Properties predicted by machine learning:

formula  space group  functional  electronic permittivity
Na₂S₂  P6₃/mmc, No. 194  ML-HSE06  3.52